Estimates for ideal, clean interfaces

When Fm-3m CoSi2(111) on F-43m CdTe(110) is calculated with estimated r2SCAN+rVV10 (remark: this method failed a lab check: work of separation), the work of interfacial separation is 0.85 J m-2.
When Pnma SrZnO2(001) on Fm-3m K2Te(111) is calculated with estimated r2SCAN+rVV10, the work of interfacial separation is 0.5 J m-2.
When P6$_3$/mmc Sm(0001) deposited on P-3m1 La$_2$O$_3$(0001) is calculated with estimated r2SCAN+rVV10 (remark: this method failed a lab check: work of separation), the work of interfacial separation is 1.24 J m-2.
We ran estimated r2SCAN+rVV10 on Fm-3m Co$_2$MnSi(111) deposited on P6$_3$/mmc ZrNi$_3$(0001) and found that its work of interfacial separation is 3.89 J m-2.
When P63/mmc ZrNi3(0001) on P21/c Pt5Se4(001) is calculated with estimated r2SCAN+rVV10, the work of interfacial separation is 2.57 J m-2.
We ran estimated r2SCAN+rVV10 on I4/m Ti5Te4(110) on P4/mbm Nb3Si2(111) and found that its work of interfacial separation is 1.99 J m-2.
When Pnma Ni$_3$B(011) deposited on Immm Sr$_2$PdO$_3$(001) is calculated with estimated r2SCAN+rVV10 (remark: this method failed a lab check: work of separation), the work of interfacial separation is 1.8 J m-2.
We ran estimated r2SCAN+rVV10 on Fm-3m Cu(100) on I41/amd BaCu2O2(001) (remark: this method failed a lab check: work of separation) and found that its work of interfacial separation is 1.45 J m-2.